Surrogate-model predictions

At the estimated HSE06 level, S on O's site next to interstitial Fe in α-quartz SiO2 (space group P3221) shows a binding energy (S_O^• + Fe_i^• → (S_O–Fe_i)^••, positive if bound) of 0.36 eV.

According to estimated HSE06, the (Ge_Al + N_i) complex in θ-Al2O3 (space group C2/m) has a binding energy (neutral defects, positive if bound) of 3.41 eV.